Values estimated by a neural network for materials that may not exist (not calculations):

- LiSr2(CN2)I3 (space group No. 227): ML-r²SCAN εs 10.9
- IrIn15Sb16 (space group I-4m2), (1110) surface: an ML model of the study of adsorption in HSE06 (starting from r2SCAN's structures) adsorption energy E_ads of H at the HSE06 level -0.60 eV